Surrogate-model predictions for real and hypothetical materials

* ordered ZnGa$_{0.5}$Al$_{1.5}$ (P$\bar{4}$m2): ML-r2SCAN lowest plasma frequency 8.76 eV
* Zr$_{8}$Ge$_{3}$B$_{3}$ (Immm): ML-r2SCAN interband ε2 (1.5 eV) 20.5
* AgCuCo2O4 (P-6m2): ML-r2SCAN+U shifted to the HSE06 gap estimated onset above band gap 0.798 eV
* P$_{2}$Ni$_{3}$Ga (P6$_{3}$/mmc): ML-r2SCAN permittivity at 633 nm (ε2) 18.6
* Ni$_{2}$Ru$_{3}$ (I4/mmm): ML-r2SCAN size of the spin polarisation at Fermi level 2.4 %
* Sr$_{3}$YAl$_{11}$ZnIr$_{2}$ (Pmm2): ML-r2SCAN highest plasma frequency 4.56 eV
* TiGeIr$_{8}$Ru$_{3}$W$_{9}$ (R3m): ML-r2SCAN longitudinal sound speed 5.42 km/s
* ZnCoTi$_{2}$O$_{6}$ (R3): ML-r2SCAN+U shifted to the HSE06 gap direct absorption at 589 nm 0.0 per μm